Machine-learning estimates, not calculations

1. Ta2N(10-10)/CoSn(10-10): ML-estimated r²SCAN+rVV10 work of separation 3.3 J/m²
2. Ni3Se2(10-11)/TiB(101): ML-estimated r²SCAN+rVV10 work of separation 3.5 J/m²
3. TiGa3(112)/Y2MoO6(010): ML-estimated r²SCAN+rVV10 (remark: this method failed a lab check: work of separation) work of separation 1.8 J/m²
4. ScB12(100)/Cr5B3(001): ML-estimated r²SCAN+rVV10 work of separation 6.2 J/m²
5. PrH2(110)/Nb3Ge(100): ML-estimated r²SCAN+rVV10 work of separation 2.2 J/m²
6. P4/mmm Sr2Nb5O9(001) on I-42d ZnSnP2(100): ML-estimated r²SCAN+rVV10 (remark: this method failed a lab check: work of separation) work of separation 1.1 J/m²
7. ErMg(111)/Au(111): ML-estimated r²SCAN+rVV10 work of separation 3.3 J/m²
8. ErMg(110)/ZrB2(0001): ML-estimated r²SCAN+rVV10 work of separation 4.2 J/m²
9. tetragonal MoO2(100)/PdHg(110): ML-estimated r²SCAN+rVV10 work of separation 0.8 J/m²
10. PdCu3(110)/ferroelectric orthorhombic HfO2(210): ML-estimated r²SCAN+rVV10 (remark: this method failed a lab check: work of separation) work of separation 1.5 J/m²
11. PtGe2(110)/Fe(100): ML-estimated r²SCAN+rVV10 work of separation 3.4 J/m²
12. I4/mcm Zr2Ni(211) on P42/mnm RuO2(100): ML-estimated r²SCAN+rVV10 work of separation 6.3 J/m²
13. Ag(111)/Yb(110): ML-estimated r²SCAN+rVV10 work of separation 1.9 J/m²
14. AgMg(110) bonded to thortveitite-structured Y2Si2O7(111): ML-estimated r²SCAN+rVV10 (remark: this method failed a lab check: a work of adhesion's change between two substrates) work of separation 1 J/m²
15. FeNi(101)/β-W(110): ML-estimated r²SCAN+rVV10 work of separation 4.6 J/m²
16. Ba(110) bonded to wurtzite-structured ZnO(11−20): ML-estimated r²SCAN+rVV10 (remark: this method failed a lab check: a work of adhesion's change between two substrates) work of separation 1.5 J/m²